According to ML-r²SCAN+rVV10, amorphous Co43Ba21H11C25 at 1.909 g/cm³ (remark: a learned potential made the glass) has an energy of formation from the elements of 0.06 eV/atom. At the ML-r²SCAN+rVV10 with HSE06 band edges level, Rh(111)/C(001) (diamond structure) shows an electron barrier height of 4.51 eV. At the ML-r²SCAN with hybrid band edges level, the a-Zr0.7Sr0.3O1.7/InAs heterojunction (remark: a learned potential made the glass; this method failed a lab check) shows a barrier height for electrons going from the semiconductor to the insulator of 3.21 eV. At the ML-r²SCAN+rVV10 level, amorphous In46Ag31Zn23 oxide (remark: a learned potential made the glass) shows an energy of formation from the elements of -1.40 eV/atom.